Calculated results with some random noise added

We ran approximate HSE06 on Be on the Si sublattice and Al substituting for Si side by side in 4H-SiC and found that its binding energy for all-neutral constituents is 0.43 eV.
When a single N atom replacing O adjacent to a single Al atom replacing Zr in monoclinic ZrO2 is calculated with approximate HSE06 (remark: the host may rearrange around Al_Zr–N_O(0)), the transition level above valence band (0/-2) is 2.47 eV.
When Y on La's site next to a vacancy of La in hexagonal La2O3 is calculated with approximate HSE06 (remark: the host may rearrange around Y_La–v_La(-1)), the ε(-1/-3) above the valence band maximum is 1.62 eV.
When the La_Hf-W_Hf pair in HfZrO4 (space group Pc) (an ordered alloy) is calculated with approximate HSE06, the fixed-charge binding energy (q = 0) is 0.45 eV.
When N interstitial [+3] in HfO2 (monoclinic) is calculated with approximate r2SCAN, the migration barrier (within the (1 0 0) plane) is 2.44 eV.
When boron on the aluminum site paired with an aluminum vacancy in wurtzite AlN (space group P63mc) is calculated with approximate HSE06 (remark: B_Al–v_Al(+3) can rearrange into a lower defect; the host may rearrange around B_Al–v_Al(+3); B_Al–v_Al can rearrange into a lower defect; v_Al can rearrange into a lower defect), the binding energy (attraction positive) for B_Al(+1) + v_Al(+1) + h⁺ → B_Al–v_Al(+3) is 0.7 eV.
We ran approximate HSE06 on C on the O site next to Sn on the Si site in α-quartz SiO2 (space group P3221) and found that its complex binding energy, C_O(-1) + Sn_Si(0) → C_O–Sn_Si(-1) is 1.37 eV.
We ran approximate HSE06 on the 0 state of Ga on the Si site paired with a Si vacancy in Si (diamond-cubic, unpaired electrons: 1) and found that its long-range migration barrier (in all three dimensions) is 1.61 eV.
When C on Al's site next to Zn on Al's site in α-Al2O3 is calculated with approximate HSE06, the position of the +1/0 level above the VBM is 1.18 eV.
When S on C's site next to interstitial H in diamond (C) is calculated with approximate HSE06, the transition level below conduction band (+1/0) is 1.23 eV.
We ran approximate r2SCAN on F migration by the interstitial mechanism in Ga2O3 (space group C2/m) (β-phase, charge +1) (remark: The lowest form's or the saddle's largest moves, in the smaller cell and then in HSE06, add up to over 0.8 Å, so HSE06's value is less sure; At the highest saddle the closed shell isn't the lowest electronic state) and found that its migration energy (along [0 1 0]) is 1.04 eV.
When the 0 state of the interstitial He atom in WS2 (bulk 2H) is calculated with approximate HSE06, the hopping barrier for long-range diffusion (within the (0 0 1) plane) is 0.96 eV.
We ran approximate r2SCAN on Nb on the Ru site paired with a Ru vacancy in Ru (space group P63/mmc) (hcp) and found that its hopping barrier for long-range diffusion (in all three dimensions) is 2.19 eV.
We ran approximate HSE06 on Al on Ge's site next to Al on Ge's site in tetragonal GeO2 and found that its binding energy in the neutral charge state is 0.55 eV.
When a nearest-neighbor pair of a missing N atom and a vacancy on the B site in hexagonal BN is calculated with approximate HSE06 (remark: v_B can rearrange into a lower defect), the binding energy for v_B(-1) + v_N(+1) → v_B–v_N(0) is 4.52 eV.
We ran approximate HSE06 on the 1NN complex of the Sn_Ga substitutional defect with substitutional Ga on the Zn site in InGaZnO4 (space group P2/m) (an ordered alloy) and found that its equilibrium binding energy at the conduction band's bottom is -0.34 eV.